ML-HSE06 predicts that BaCo₂(PO₄)₂ (P-1) has an ion-clamped dielectric constant of 2.77.
ML-r2SCAN predicts that CsRbPt3Se4 (Fmmm) has an ε_∞ (r2SCAN) of 6.60.
ML-r2SCAN gives NaTeO2Cl (P-1) an ion-clamped dielectric constant of 3.35.
ML-r2SCAN predicts that Sr₂DyTaO₆ (I4/m) has an ε_∞ (r2SCAN) of 4.07.
ML-r2SCAN gives Cu₄Hf₃O₈ (R-3m) an ε_∞ (r2SCAN) of 5.10.
ML-r2SCAN predicts that Mn₂WN₃ (Cm) has an ε_∞ (r2SCAN) of 11.9.
ML-r2SCAN predicts that Ba9Mn7O21 (R-3c) has an ε_∞ (r2SCAN) of 4.84.
ML-HSE06 gives Cu₃TaTe₂S₂ (Cmm2) an ion-clamped dielectric constant of 6.60.
ML-HSE06 gives MgMnS₂ (Pmn2₁) an ion-clamped dielectric constant of 4.34.
ML-r2SCAN gives RaCd₇Se₁₆ (P3c1) an ion-clamped dielectric constant of 8.2.
ML-HSE06 predicts that Zn₂Fe(VO₄)₂ (Pnma) has an ion-clamped dielectric constant of 4.26.
ML-r2SCANh gives Sr₂Mg₃S₅ (Pmn2₁) an ion-clamped dielectric constant of 4.31.
ML-r2SCAN+U and HSE06 gives Be4NiO5 (Pmn21) an ion-clamped dielectric constant of 3.31.
ML-r2SCAN gives SrCaUTeO₈ (P2₁/c) an ε_∞ (r2SCAN) of 3.84.
ML-HSE06 predicts that AgAuTeS₃ (P2₁/c) has an ion-clamped dielectric constant of 8.1.
ML-HSE06 predicts that NaCrP₂S₆ (P2₁/c) has an ion-clamped dielectric constant of 5.09.
ML-r2SCAN gives Ca₂FePdH₆ (C2/m) an ε_∞ (r2SCAN) of 7.85.
ML-r2SCAN+U and HSE06 predicts that NiS₂O₆ (R3) has an ion-clamped dielectric constant of 2.69.
ML-r2SCAN+U and HSE06 predicts that NiCoAs₄O₁₂ (C2/c) has an ion-clamped dielectric constant of 3.45.
ML-HSE06 predicts that Cd₂Bi₁₆Se₃S₂₃ (C2/m) has an ion-clamped dielectric constant of 11.9.
ML-r2SCAN gives K₂RaP₄O₁₂ (I-42m) an ion-clamped dielectric constant of 2.35.
ML-HSE06 predicts that GaF₂ (Pnna) has an ion-clamped dielectric constant of 2.76.
ML-HSE06 predicts that MgSnTeO₆ (P321) has an ion-clamped dielectric constant of 3.51.
ML-HSE06, on the structure from r2SCAN+U gives Ti4MnV4O19 (P3m1) an ion-clamped dielectric constant of 4.65.
ML-r2SCAN gives FrZrGaCu₂F₁₂ (C2/m) an ε_∞ (r2SCAN) of 2.44.
ML-HSE06 gives FrMgH3 (R-3m) an ion-clamped dielectric constant of 3.55.
ML-HSE06 gives Y₃SbO₇ (P1) an ion-clamped dielectric constant of 3.70.
ML-HSE06 gives La6Cu2C5O5 (R3) an ion-clamped dielectric constant of 7.21.
ML-HSE06 gives ordered Sr₀.₈Ba₀.₂S (I4/mmm) an ion-clamped dielectric constant of 4.22.
ML-HSE06 predicts that ErCdGa₃SbO₈F₃ (P-1) has an ion-clamped dielectric constant of 3.37.
ML-r2SCAN gives Cs2BeF4 (Pnma) an ion-clamped dielectric constant of 2.17.
ML-r2SCAN gives K₂Pt(NO₂)₄Cl₂ (P2₁/c) an ion-clamped dielectric constant of 2.90.